A fitted model's guesses (not first-principles results)

Q: What does ML-r²SCAN give for OsGaAl2 [P42/mnm] (evaluated at temperature T = 300 K)?
A: The lattice thermal conductivity without isotope scattering is 8 W m⁻¹ K⁻¹.

Q: What does ML-r²SCAN give for BeSn3O7 [Pmn21] (temperature: 300)?
A: The isotropic average of the lattice thermal conductivity tensor at 300 K without isotopic disorder (phonon Boltzmann equation, r2SCAN meta-GGA) is 19 W m⁻¹ K⁻¹.